* TiAl (101)/orthorhombic perovskite-structured LaScO3 (100): ML-r2SCAN+rVV10 (remark: this method failed a lab check) equilibrium contact angle 99 deg
* CuZn(110) on KCl(001) (rock salt structure): ML-r2SCAN+rVV10 (remark: this method failed a lab check) equilibrium contact angle 145 deg
* TiN(001) on Mo2C(111) (ζ-Fe2N structure): ML-r2SCAN+rVV10 (remark: this method failed a lab check) equilibrium contact angle 55 deg
* NiAl (110)/CrB-structured TaB (101): ML-r2SCAN+rVV10 (remark: this method failed a lab check) equilibrium contact angle 34 deg
* AgMg (110)/TaN-terminated TaN (11−21) (ε-TaN type): ML-r2SCAN+rVV10 (remark: this method failed a lab check) equilibrium contact angle 21 deg
* Ta(110) on ThO2(110) (fluorite structure): ML-r2SCAN+rVV10 (remark: this method failed a lab check) equilibrium contact angle 115 deg
* Mo(110) on La2SiO5(−101) (X1 oxyorthosilicate structure): ML-r2SCAN+rVV10 (remark: this method failed a lab check) equilibrium contact angle 126 deg
* Co(0001) on WO2(100) (tugarinovite structure): ML-r2SCAN+rVV10 (remark: this method failed a lab check) equilibrium contact angle 100 deg
* Zn (0001)/TiO2 (110) (brookite type): ML-r2SCAN+rVV10 (remark: this method failed a lab check) equilibrium contact angle 88 deg
* Bi (0001)/α-MoB-structured MoB (110): ML-r2SCAN+rVV10 (remark: this method failed a lab check) equilibrium contact angle 0 deg
* Pt (111)/δ-MoN-structured MoN (10−10): ML-r2SCAN+rVV10 (remark: this method failed a lab check) equilibrium contact angle 63 deg
* Au(001) on ZnGa2O4(001) (spinel structure): ML-r2SCAN+rVV10 (remark: this method failed a lab check) equilibrium contact angle 107 deg
* Ni (001)/B-terminated aluminium diboride-structured AlB2 (0001): ML-r2SCAN+rVV10 (remark: this method failed a lab check) equilibrium contact angle 54 deg
* Cu (111)/rock salt-structured VN (110): ML-r2SCAN+rVV10 (remark: this method failed a lab check) equilibrium contact angle 57 deg
* Ir (111)/ζ-Fe2N-structured V2C (111): ML-r2SCAN+rVV10 (remark: this method failed a lab check) equilibrium contact angle 54 deg
* CuPd (110)/anti-CdI2-structured Ta2C (01−11): ML-r2SCAN+rVV10 (remark: this method failed a lab check) equilibrium contact angle 21 deg